These calculated values have been blurred a little, so none is exact

Within approximate hybrid DFT (HSE06), Mg on Hf's site next to Y on Hf's site in monoclinic HfO2 (space group P21/c) (remark: the host may rearrange around Mg_Hf–Y_Hf(+2); the host may rearrange around Mg_Hf–Y_Hf(+1)) is found to have a transition level ε(2+/1+) measured from the VBM of 0.33 eV.